Surrogate-model predictions

1. Bi₂Ru₂O₇(100)/LuIr₂(100) interface: surrogate r²SCAN+rVV10 ideal work of separation 4.4 J/m^2
2. Cu₂CdGeTe₄(001)/Ca₄Al₆O₁₃(100) interface: surrogate r²SCAN+rVV10 ideal work of separation 0.5 J/m^2
3. TiS₃(10-1)/rhombohedral Al₂O₃(0001) interface: surrogate r²SCAN+rVV10 ideal work of separation 0.5 J/m^2
4. ZrSi₂(010)/TlBr(110) interface: surrogate r²SCAN+rVV10 (remark: this method failed a lab check: work of separation) ideal work of separation 1.2 J/m^2
5. Dy(0001)/VP(10-10) interface: surrogate r²SCAN+rVV10 ideal work of separation 3.2 J/m^2
6. Th(100)/ZrMo₂(100) interface: surrogate r²SCAN+rVV10 ideal work of separation 3.4 J/m^2
7. SrTa₂O₆(100)/KH(110) interface: surrogate r²SCAN+rVV10 ideal work of separation 0.9 J/m^2
8. Hf₂Ge(112)/CaGeN₂(101) interface: surrogate r²SCAN+rVV10 (remark: this method failed a lab check: work of separation) ideal work of separation 3.4 J/m^2
9. TiIr₃(110)/InGaSb₂(100) [zincblende (110)] interface: surrogate r²SCAN+rVV10 (remark: this method failed a lab check: work of separation) ideal work of separation 3 J/m^2
10. Mo₂C(101)/Ti₂N(110) interface: surrogate r²SCAN+rVV10 ideal work of separation 6.1 J/m^2
11. Mo₃Si(110)/InSe(0001) [P6₃/mmc] interface: surrogate r²SCAN+rVV10 (remark: this method failed a lab check: work of separation) ideal work of separation 1.8 J/m^2
12. Fm-3m PrH2(111) on P63/mmc Pt2B(0001): surrogate r²SCAN+rVV10 ideal work of separation 2.9 J/m^2
13. Pm-3m CsPbBr3(100) on Cmcm SnSe(010): surrogate r²SCAN+rVV10 ideal work of separation 0.4 J/m^2
14. Mg(0001) on HfO2(100) (polar orthorhombic hafnia structure): surrogate r²SCAN+rVV10 (remark: this method failed a lab check: a work of adhesion's change between two substrates) ideal work of separation 1 J/m^2
15. Pm-3m VIr3(111) on P-3m1 SrZn2P2(0001): surrogate r²SCAN+rVV10 (remark: this method failed a lab check: work of separation) ideal work of separation 2.3 J/m^2
16. RbLuS₂(0001)/Na₂S(111) interface: surrogate r²SCAN+rVV10 ideal work of separation 0.5 J/m^2
17. Ca(001) coating on B-terminated MgB₂(10−14) (aluminium diboride type): surrogate r²SCAN+rVV10 (remark: this method has passed no lab check, and failed one on pairs that react) ideal work of separation 1.9 J/m^2
18. I4/mcm Zr2Ni(110) on Fm-3m Ir(111): surrogate r²SCAN+rVV10 ideal work of separation 5.8 J/m^2
19. Ni(001) coating on CaTiO₃(100) (orthorhombic perovskite type): surrogate r²SCAN+rVV10 (remark: this method failed a lab check: a work of adhesion's change between two substrates) ideal work of separation 1.5 J/m^2
20. RuSb₂(010)/KLuS₂(10-11) interface: surrogate r²SCAN+rVV10 ideal work of separation 0.5 J/m^2
21. MoP(10-10)/TbNiSb(110) interface: surrogate r²SCAN+rVV10 (remark: this method failed a lab check: work of separation) ideal work of separation 2.3 J/m^2
22. AuZn(110)/HfGeTe₄(010) interface: surrogate r²SCAN+rVV10 (remark: this method failed a lab check: work of separation) ideal work of separation 0.6 J/m^2
23. MnTe(0001)/Ag₂BaSnS₄(010) interface: surrogate r²SCAN+rVV10 ideal work of separation 1 J/m^2
24. Yb(111)/TaGe₂(10-10) interface: surrogate r²SCAN+rVV10 ideal work of separation 2.5 J/m^2